Machine-learning estimates, not calculations

Formula	Space group	System	Functional	Result
WC-type TaN	-	S_Ta bound to a nearest-neighbour Ta vacancy	ML-r2SCAN	migration barrier 3.83 eV
α-quartz silica	No. 154	interstitial vanadium diffusion, q = +1	ML-estimated r²SCAN	migration barrier 0.41 eV
AlN	P63mc	diffusing O interstitials, q = +2, wurtzite	ML-r2SCAN	diffusion barrier 2.18 eV
ZnTe	F-43m	vacancy-mediated Fe diffusion, zinc-blende, on Zn's site, paired with a vacancy of Zn, charge -1	estimated HSE06	diffusion barrier 1.33 eV
GaSb	F-43m	Si hopping via vacancies, zinc-blende, on Ga's site, paired with a vacancy of Ga, charge +1	ML-estimated r2SCAN	energy barrier for diffusion (excluding formation) 1.88 eV
YF3	Pnma	interstitial N atoms in charge state -1, orthorhombic	ML-estimated HSE06	migration barrier 0.83 eV
ZnSe	F-43m	Co interstitial, q = +1, zinc-blende	ML-predicted r2SCAN	migration enthalpy 0.43 eV
HfZrO4	Pc	Mn migration by the interstitial mechanism, ordered ferroelectric, charge 0	surrogate r2SCAN	hopping barrier for long-range diffusion 1.85 eV
TiC	Fm-3m	Zn on C moving with a neighbouring V_C, rock-salt	ML-estimated r2SCAN	rate-limiting migration barrier 4.52 eV
GeO2	-	B(i) with charge +1, α-quartz	ML-predicted r2SCAN	migration barrier 1.69 eV
ZrO2	P42/nmc	interstitial Ge diffusion, tetragonal, charge +4	ML-HSE06	activation energy for migration 2.5 eV
In2O3	-	Co(i) carrying total charge 0, bixbyite	ML-r2SCAN	rate-limiting migration barrier 0.72 eV
SiC	P63mc	I_i in the +1 charge state, 4H	surrogate HSE06	hopping barrier for long-range diffusion 1.98 eV
ZrN	-	vacancy-mediated Ag_N (V_N partner), rock-salt	ML-predicted r2SCAN	hopping barrier for long-range diffusion 3.75 eV
Nb	Im-3m	Au hopping via vacancies, bcc, on Nb's site, paired with a vacancy of Nb	estimated r2SCAN	hopping barrier for long-range diffusion 1.26 eV
SnO	P4/nmm	W on interstitial sites in the +3 charge state, tetragonal	estimated r2SCAN	hopping barrier for long-range diffusion 1.36 eV
SiGe	F-43m	interstitial Zn atom carrying total charge +1, ordered zinc-blende	ML-r2SCAN	diffusion barrier 0.42 eV
ZnS	F-43m	0 state of the Si_Zn–V_Zn complex, zinc-blende	surrogate r2SCAN	migration barrier 2.14 eV
zinc-blende CdTe	-	diffusing In interstitials with charge +1	ML-r2SCAN	activation energy for migration 0.9 eV
BAs	-	Na on B moving with a neighbouring V_B with charge +1, zinc-blende	surrogate r2SCAN	energy barrier for diffusion (excluding formation) 3.35 eV
TiO2	I41/amd	mobile interstitial Ta in charge state +5, anatase	estimated r2SCAN	migration barrier 2.36 eV
Al2O3	R-3c	Ni migration by the interstitial mechanism, corundum, charge +1	ML-estimated r2SCAN	long-range migration barrier 2.09 eV
GaN	P63mc	interstitial Ru diffusion, wurtzite, charge +1	ML-r2SCAN	migration barrier 1.22 eV
zinc-blende GaAs	-	interstitial Pd atoms carrying total charge 0	ML-predicted r2SCAN	migration barrier 0.33 eV
Si2N2O	Cmc21	interstitial Bi atom with charge +1, orthorhombic	ML-predicted HSE06	migration barrier 1.02 eV
La2O3	P-3m1	migration of interstitial palladium, hexagonal, charge 0	surrogate HSE06	migration barrier 0.69 eV
cuprite Cu2O	-	W on interstitial sites in the 0 charge state	ML-predicted r2SCAN	activation energy for migration 0.89 eV
Si	-	N substituting Si and migrating via a Si vacancy carrying total charge -2, diamond-cubic	surrogate r2SCAN	activation energy for migration 2.7 eV
InGaZnO4	-	B on interstitial sites [+1], ordered crystalline	ML-estimated HSE06	migration barrier 1.36 eV
rhombohedral LiTaO3	-	H interstitial in charge state -1	ML-HSE06	energy barrier for diffusion (excluding formation) 0.81 eV
Ge	Fd-3m	interstitially diffusing Ru, q = +2, diamond-cubic	ML-predicted r2SCAN	energy barrier for diffusion (excluding formation) 0.83 eV
HfO2	Pca21	As on interstitial sites in the +1 charge state, polar orthorhombic	estimated r2SCAN	long-range migration barrier 1.41 eV